1. amorphous Fe74B14Ga12: ML-r2SCAN (remark: a learned potential made the glass) mass per unit volume 7.48 g cm⁻³
2. Mn$_{2}$C$_{5}$NH$_{4}$SCl (space group Pc): ML-r2SCAN estimated electronic band gap 2.14 eV
3. TaCuRuSn (space group F-43m): ML-r2SCAN (remark: without LO-TO splitting) top zone-centre optical mode 214 cm-1
4. amorphous SiO$_{2}$/HfO$_{2}$ with a mixed-oxide dipole layer (75% Dy, 25% Mo): ML-r2SCAN (remark: a learned potential made the glass; this method failed a lab check; the HfO2 is largely crystalline) threshold voltage shift ΔV$_{th}$ -0.290 V
5. film of largely disordered AlBa on a-ZrO$_{2}$: ML-r2SCAN (remark: a learned potential made the glass; this method failed a lab check) EWF 3.52 eV
6. Ba$_{4}$Zn$_{4}$Ge$_{19}$ (space group I-43m), vanadium on the Ge site: an ML model of the study of a defect (r2SCAN, against HSE06's band edges) (remark: further charges may be stable) ΔE$_{f}$ of the defect at midgap under optimal growth conditions for its formation 2.25 eV
7. Sr$_{3}$As$_{2}$ (tristrontium diarsenide) (space group Pnma): ML-r2SCAN+rVV10 static dielectric constant κ 16.8
8. SiP$_{2}$ (silicon diphosphide) (space group Pbam), O on the P site ($\mathrm{O_{P}}$), at the defect's most favorable μ limit: ML-r2SCAN+rVV10 with HSE06 band edges (remark: further charges may be stable) formation energy ΔE$_{f}$ with the Fermi level at the center of the bandgap 2.44 eV
9. K$_{9}$Co$_{3}$Te$_{3}$As$_{8}$ (space group C2/c), at a temperature of 300 K: ML-r2SCAN+rVV10 lattice thermal conductivity without isotope scattering 0.60 W m-1 K-1
10. AlSiSe3 (space group R-3), (0001) surface: ML-r2SCAN IP 6.22 eV
11. Ga5Ag (space group P4/mmm): ML-r2SCAN intraband plasma frequency 9.52 eV
12. 2L-TiNbTe$_{4}$: ML-r2SCAN+rVV10 (remark: this method failed a lab check) ideal work of separation 0.371 J m⁻²
13. film of cadmium germanium arsenide (101) on lanthanum zirconate (110): ML-r2SCAN+rVV10 with HSE06 band edges VBO (CdGeAs$_{2}$ relative to La$_{2}$Zr$_{2}$O$_{7}$) 2.83 eV
14. amorphous As35P29Sb36: ML-r2SCAN with HSE06's shift (remark: a learned potential made the glass; this method failed a lab check) estimated Tauc gap 0.40 eV
15. Y$_{2}$SiO$_{5}$ (yttrium monosilicate) (space group Cmcm), (110) face: ML-r2SCAN IP 6.16 eV
16. HfVCo$_{2}$ (space group P4/mmm): ML-r2SCAN formation energy from the elements -0.22 eV/atom